Estimates, from a fitted model

# ML-estimated Debye temperature θ_D [K]; ML-estimated atomic volume [Å³ per atom]
TbTiSi3 is 499, 17.17
BaIr2Si2 is 282, 20.1
Lu12Fe3.6Pb1.4 is 194, 24.2
ZrAuSb [F-43m, #216] is 227, 21.1
CsTeS is 130, 37.8
MoPdTe5 is 163, 27.1
AlAs0.83P0.17 is 403, 22.2
Mg3Gd0.4229Dy0.0746Bi1.4925Te0.01 is 209, 26.2